Machine-learning estimates, not calculations

Task: estimate the estimated HSE06 result for the Feᵢ–Te_Ge complex in Ge.
Answer: association energy (Te_Ge⁺² + Feᵢ⁰ + e⁻ -> (Te_Ge-Feᵢ)⁺¹, > 0 is attractive) 0.17 eV

Task: estimate the ML-estimated HSE06 result for C migration by the vacancy mechanism in InP [F-43m] (zinc-blende, on P's site, paired with a vacancy of P, charge 0).
Answer: migration barrier 2.19 eV

Task: estimate the ML-predicted HSE06 result for interstitial Cu next to interstitial Mn in β-Ga2O3 [C2/m] (remark: shallow levels aren't counted).
Answer: (+5/+4) transition level above the valence band 0.91 eV

Q: What does estimated HSE06 give for the Y_Hf–Ge_Hf complex in tetragonal HfSiO₄ [No. 141] (remark: shallow levels aren't counted)?
A: The (-1/-3) transition level above the valence band is 5.18 eV.